Q: What does ML-r²SCAN+rVV10 give for P63/mmc YCuO2(10-10) on P63/mmc Mg3BN3(10-10) (remark: this method failed a lab check)?
A: The work of separation is 1.23 J/m².

Q: What does ML-r²SCAN+rVV10 give for InGaSb2(100) [zincblende (110)] on top of TaAs2(20-1), fit 2 (remark: this method failed a lab check)?
A: The work of separation is 1.12 J/m².

Q: What does ML-r²SCAN+rVV10 give for TbMg(111) on top of Bi2O2Te(101) (remark: this method failed a lab check)?
A: The work of separation is 3.10 J/m².

Q: What does ML-r²SCAN+rVV10 give for Rb2Se(110) on top of CdZnTe2(100) [zincblende (110)] (remark: this method failed a lab check)?
A: The work of separation is 0.59 J/m².

Task: estimate the ML-r²SCAN+rVV10 result for rhombohedral GeTe(11-20) on top of CuGaS2(110) (remark: this method failed a lab check).
Answer: work of separation 0.45 J/m²

Q: What does ML-r²SCAN+rVV10 give for CuMnAs(001) on top of LaCd(100) (remark: this method failed a lab check)?
A: The work of separation is 3.06 J/m².

Task: estimate the ML-r²SCAN+rVV10 result for In(101) on top of SrTiO3(100), fit 2 (remark: this method failed a lab check).
Answer: work of separation 0.68 J/m²

Task: estimate the ML-r²SCAN+rVV10 result for ZnSnAs2(110) on top of LaLuO3(100) (remark: this method failed a lab check).
Answer: work of separation 1.29 J/m²

Task: estimate the ML-r²SCAN+rVV10 result for ZrSiS(001) on top of RbDyS2(11-20), fit 2 (remark: this method failed a lab check).
Answer: work of separation 0.38 J/m²

Q: What does ML-r²SCAN+rVV10 give for PrOBr(001) on top of NaYS2(0001), fit 3 (remark: this method failed a lab check)?
A: The work of separation is 0.25 J/m².

Task: estimate the ML-r²SCAN+rVV10 result for CuPN2(101) on top of Li2CeP2(0001) (remark: this method failed a lab check).
Answer: work of separation 1.77 J/m²

Q: What does ML-r²SCAN+rVV10 give for Ag3PO4(100) on top of TiNiSn(100) (remark: this method failed a lab check)?
A: The work of separation is 2.55 J/m².

Q: What does ML-r²SCAN+rVV10 give for AuZn(100) on top of MgSc2S4(110) (remark: this method failed a lab check)?
A: The work of separation is 1.07 J/m².

Q: What does ML-r²SCAN+rVV10 give for Ba3In2O6(001) on top of BeO(10-10) (remark: this method failed a lab check)?
A: The work of separation is 1.21 J/m².

Task: estimate the ML-r²SCAN+rVV10 result for AlInP2(100) [zincblende (110)] on top of PbS(110) (remark: this method failed a lab check).
Answer: work of separation 1.08 J/m²

Task: estimate the ML-r²SCAN+rVV10 result for CdTe(110) on top of CdAs2O6(10-12), fit 2 (remark: this method failed a lab check).
Answer: work of separation 0.49 J/m²

Task: estimate the ML-r²SCAN+rVV10 result for VNi3(112) on top of AgAlS2(101) (remark: this method failed a lab check).
Answer: work of separation 2.02 J/m²

Task: estimate the ML-r²SCAN+rVV10 result for YTaO4(001) on top of La2GeI2(0001) (remark: this method failed a lab check).
Answer: work of separation 0.25 J/m²

Task: estimate the ML-r²SCAN+rVV10 result for Ca3SiO(100) on top of NaI(110) (remark: this method failed a lab check).
Answer: work of separation 0.64 J/m²

Task: estimate the ML-r²SCAN+rVV10 result for Pd(100) on top of SrO(100), fit 2 (remark: this method failed a lab check).
Answer: work of separation 1.17 J/m²

Task: estimate the ML-r²SCAN+rVV10 result for I-4 Ti3Ge(100) on Cc Cu2GeSe3(010) (remark: this method failed a lab check).
Answer: work of separation 2.75 J/m²

Q: What does ML-r²SCAN+rVV10 give for NaRhO2(0001) on top of ScNiSb(110), fit 3 (remark: this method failed a lab check)?
A: The work of separation is 0.84 J/m².

Task: estimate the ML-r²SCAN+rVV10 result for Ir(111) on top of ZrSi2(010) (remark: this method failed a lab check).
Answer: work of separation 5.33 J/m²

Task: estimate the ML-r²SCAN+rVV10 result for CaF2(110) on top of NaBr(100) (remark: this method failed a lab check).
Answer: work of separation 0.37 J/m²

Task: estimate the ML-r²SCAN+rVV10 result for Ba3MgNb2O9(0001) on top of CuInSe2(103) (remark: this method failed a lab check).
Answer: work of separation 0.88 J/m²

Task: estimate the ML-r²SCAN+rVV10 result for cubic C(100) on top of PtGe(001), fit 2 (remark: this method failed a lab check).
Answer: work of separation 3.14 J/m²

Task: estimate the ML-r²SCAN+rVV10 result for BeTe(111)B on top of CaAgAs(10-10) (remark: this method failed a lab check).
Answer: work of separation 1.43 J/m²

Q: What does ML-r²SCAN+rVV10 give for P63/mmc Pt2Si3(10-10) on P63/mmc Mg(0001) (remark: this method failed a lab check)?
A: The work of separation is 1.81 J/m².

Q: What does ML-r²SCAN+rVV10 give for P4/mbm Hf3Si2(100) on F-43m TbNiSb(100) (remark: this method failed a lab check)?
A: The work of separation is 2.85 J/m².

Task: estimate the ML-r²SCAN+rVV10 result for MgAu(110) on top of Sn(101) (remark: this method failed a lab check).
Answer: work of separation 1.44 J/m²

Q: What does ML-r²SCAN+rVV10 give for Sc5Si3(10-10) on top of WSe2(0001) (remark: this method failed a lab check)?
A: The work of separation is 1.09 J/m².

Task: estimate the ML-r²SCAN+rVV10 result for t-HfO2(100) on top of CoSi2(111) (remark: this method failed a lab check).
Answer: work of separation 1.73 J/m²